A fitted model's guesses for known or invented materials:

ML-hybrid DFT (HSE06) predicts that the (11-1) surface of monoclinic C14H8Se2 in P21/c, #14 (from the bulk band edges) has a CBM depth below vacuum of 2.5 eV.

ML-hybrid DFT (HSE06) gives the (001) surface of tetragonal AgAsIn2Se2 in I-4m2, #119 (from the bulk band edges) a CBM depth below vacuum of 4.9 eV.

ML-hybrid DFT (HSE06) predicts that the (101) surface of Ge4P3S4 in P-1 (from the bulk band edges) has a CBM depth below vacuum of 4.0 eV.

ML-hybrid DFT (HSE06) predicts that the (10-1) surface of monoclinic Al2O5Si in C2/c, #15 (from the bulk band edges) has a CBM depth below vacuum of 1.4 eV.

ML-DFT (r2SCAN) gives the (100) surface of orthorhombic BaNi2O7Si2 in Pnma, #62 (from the bulk band edges) a CBM depth below vacuum of 1.5 eV.

ML-hybrid DFT (HSE06) gives the (011) surface of SrCa3Pr2ZnO8 in P21/c (from the bulk band edges) (remark: 4f levels left out) a CBM depth below vacuum of 0.1 eV.

ML-hybrid DFT (HSE06) predicts that the (010) surface of orthorhombic Cs2F6Pu in Cmcm, #63 (from the bulk band edges) has a CBM depth below vacuum of 2.8 eV.

ML-hybrid DFT (HSE06) gives the (101) surface of orthorhombic F4GaRb in Pnma, #62 (from the bulk band edges) a CBM depth below vacuum of 1.6 eV.

ML-DFT (r2SCAN) predicts that the (12-32) surface of rhombohedral Hg2InO6Pa in R3, #146 (from the bulk band edges) has a CBM depth below vacuum of 4.7 eV.

ML-hybrid DFT (HSE06) predicts that the (310) surface of orthorhombic Al2N3Tl in Cmc21, #36 (from the bulk band edges) has a CBM depth below vacuum of 3.6 eV.

ML-hybrid DFT (HSE06) predicts that the (110) surface of orthorhombic Ca3O7Zr2 in Cmcm, #63 (from the bulk band edges) has a CBM depth below vacuum of 0.9 eV.

ML-hybrid DFT (HSE06) gives the (101) surface of orthorhombic Br2In in Pnna, #52 (from the bulk band edges) a CBM depth below vacuum of 3.7 eV.

ML-DFT (r2SCAN) gives the (101) surface of BeSiSb2 in Pmma (from the bulk band edges) a CBM depth below vacuum of 4.1 eV.

ML-hybrid DFT (HSE06) gives the (10-14) surface of rhombohedral MgOPY in R-3m, #166 (from the bulk band edges) a CBM depth below vacuum of 2.2 eV.

ML-DFT (r2SCAN) gives the (20-1) surface of Sc2InN3 in C2/m (from the bulk band edges) a CBM depth below vacuum of 2.6 eV.

ML-hybrid DFT (HSE06) predicts that the (010) surface of monoclinic MgO3Si in P21/c, #14 (from the bulk band edges) has a CBM depth below vacuum of 1.6 eV.

ML-hybrid DFT (HSE06) gives the (10-1) surface of monoclinic NaNb3O8 in P21/c, #14 (from the bulk band edges) a CBM depth below vacuum of 4.4 eV.

ML-DFT (r2SCAN) predicts that the (110) surface of Sr2MgO6 in P42/mnm (from the bulk band edges) has a CBM depth below vacuum of 1.2 eV.

ML-DFT (r2SCAN) gives the (001) surface of triclinic AlPS11TiY4 in P-1, #2 (from the bulk band edges) a CBM depth below vacuum of 4.9 eV.

ML-DFT (r2SCAN) gives the (101) surface of orthorhombic Ba2MgO3 in Fddd, #70 (from the bulk band edges) a CBM depth below vacuum of -0.1 eV.

ML-hybrid DFT (HSE06) predicts that the (001) surface of monoclinic C18H15Br2NO2 in Pc, #7 (from the bulk band edges) has a CBM depth below vacuum of 2.7 eV.

ML-DFT (r2SCAN) predicts that the (0001) surface of trigonal As2MgO6 in P-31m, #162 (from the bulk band edges) has a CBM depth below vacuum of 2.7 eV.

ML-hybrid DFT (HSE06) predicts that the (111) surface of cubic Na2O in Pn-3m, #224 (from the bulk band edges) has a CBM depth below vacuum of 0.1 eV.

ML-hybrid DFT (HSE06) gives the (001) surface of Hg(AsF6)2 in P-1 (from the bulk band edges) a CBM depth below vacuum of 6.3 eV.